Surrogate-model predictions (not calculations):

Within ML-r2SCAN meta-GGA, Ac4AuNaO8 in Cmmm, #65 is found to have a bulk modulus of 110 GPa. Within ML-r2SCAN+rVV10, Bi2Na3SbSr3 in P4/n, #85 is found to have a bulk modulus of 29.3 GPa. B3Y4 in Pmmm, #47 was studied in ML-r2SCAN meta-GGA, where its shear modulus equals 41.8 GPa. NbRuSb in F-43m was studied in ML-r2SCAN meta-GGA, where its mean lattice thermal conductivity with one isotope of each element at 300 K by the Boltzmann equation in r2SCAN equals 23.6 W/(m K). Within ML-HSE06 + spin-orbit coupling, the junction between In0.6875Ga0.3125As0.5625P0.4375 and Al0.75Ga0.25As on GaAs(110) (remark: this method failed a lab check) is found to have an electron barrier from the first layer into the second of 0.48 eV. Ba2Zn4Si3Ge in P-4m2 was studied in ML-r2SCAN meta-GGA, where its predicted band gap equals 0.00 eV. Within ML-r2SCAN meta-GGA, the AlRe/amorphous HfO2 interface (remark: a learned potential made the glass; this method failed a lab check) is found to have an effective work function of 3.65 eV. Within ML-r2SCAN meta-GGA, MgIn2O4 in P21/c is found to have an energy of formation of -2.10 eV per atom. Th10GaSb6 in Pa-3 was studied in ML-r2SCAN meta-GGA, where its plasma frequency equals 2.55 eV. amorphous tin-germanium-selenium (10 at.% Sn, 47 at.% Ge and 43 at.% Se) was studied in ML-r2SCAN+rVV10 (remark: a learned potential made the glass), where its Young's modulus equals 36.9 GPa. C4H12Te3V2 in C2/c, #15 was studied in ML-HSE06 hybrid DFT, where its predicted band gap equals 1.86 eV. Within ML-r2SCAN meta-GGA, Be7HgSb16Si8 in I-4, #82 is found to have a bulk modulus of 60 GPa.